In place of calculations or measurements, all entries below give a machine-learned model's estimate of what the named method would yield. Some random noise has been added.

For a complex of one vacancy and one Te and three N on adjoining lattice sites in silicon, the total binding energy (neutral cluster relative to all its separate neutral parts, positive if bound) at the surrogate HSE06 level of theory is 10.80 eV.
Surrogate HSE06 | a single Ta atom replacing Si adjacent to a single Ca atom replacing Si in SiGe, ordered as zinc blende (the real alloy is random) | neutral binding energy (referenced to the two isolated neutral defects, positive if pairing is favoured) | about 1.34 eV
If surrogate HSE06 is used for a pair of adjacent defects in SiGe (F-43m) comprising a single O interstitial and interstitial Zr, the resulting neutral-state binding energy is 0.96 eV.
The surrogate HSE06 functional places the defect-defect binding energy for interstitial Cu adjacent to a single Ti interstitial in Si (remark: all defects neutral) at 0.8 eV.
For reference, the surrogate HSE06 neutral binding energy (referenced to the two isolated neutral defects, positive if pairing is favoured) for a single Ti atom replacing Ge paired with an interstitial Ta atom at nearest-neighbour distance in Ge is about 1.71 eV.
Applied to the nearest-neighbour configuration of the vanadium-on-Si substitution and Re at a site normally held by Ge in SiGe, surrogate HSE06 gives the pair dissociation energy (energy needed to split the neutral pair into isolated neutral defects) as 2.5 eV.
For a system consisting of a substitutional Ca atom as a nearest neighbour of substitutional vanadium on the Si site in Si, the surrogate HSE06 neutral-state binding energy is about 3.1 eV.
With exchange and correlation described by surrogate HSE06, the neutral-interstitial binding energy for Au at an interstitial site attached to a vacancy with one N on neighbouring lattice sites in germanium is about 4.1 eV.
For a defect pair in Si (Fd-3m) with La at a site normally held by Si next to an interstitial Co atom, the complex binding energy (sum of the two neutral formation energies minus that of the neutral pair) expected from surrogate HSE06 is about 2.6 eV.
This section concerns Si (Fd-3m) with the Pd interstitial sitting right next to a substitutional Cl atom, whose complex binding energy (sum of the two neutral formation energies minus that of the neutral pair) in surrogate HSE06 is about 2.4 eV.
Checked the surrogate HSE06 interstitial binding energy (relative to the existing neutral cluster and a distant neutral interstitial, positive if bound) for the C interstitial attached to a vacancy decorated with four In on adjacent substitutional sites in Ge (Fd-3m) and got 2.7 eV.
Surrogate HSE06 attachment energy (one extra neutral interstitial joining a neutral cluster, positive if bound) for Si (Fd-3m) containing Hf at an interstitial site attached to a monovacancy with four Se substituted in its first shell: 1.38 eV.
The surrogate HSE06 number for the incremental interstitial binding energy of the Al interstitial added to the vacancy-dopant cluster NV in Si (Fd-3m) (remark: all defects neutral) is 5.49 eV.
The pairwise binding energy that surrogate HSE06 assigns to a defect pair in SiGe, ordered as zinc blende (the real alloy is random) with an extra W atom between lattice sites next to the O interstitial (remark: all defects neutral) is 0.15 eV.
Next is the complex formed when interstitial Nb joins the vacancy-dopant cluster Sb2V in germanium (remark: all defects neutral), where surrogate HSE06 puts the incremental interstitial binding energy at 2.34 eV.
The predicted trapping energy (energy released when the neutral cluster binds one more neutral interstitial) for the defect in Si made by adding a single Mn interstitial to a vacancy decorated with one Zn on adjacent substitutional sites, using surrogate HSE06, is 2.8 eV.
System: a complex of the Li_Si substitutional defect and one Al atom in an interstitial position at nearest-neighbour separation in Si (remark: all defects neutral); functional: surrogate HSE06; defect-pair binding energy: 4.2 eV.
The pair binding strength (energy by which the neutral pair lies below its separate neutral constituents) obtained with surrogate HSE06 for Ge (Fd-3m) containing Sb at a site normally held by Ge and an extra Cu atom between lattice sites as nearest neighbours is about 0.3 eV.
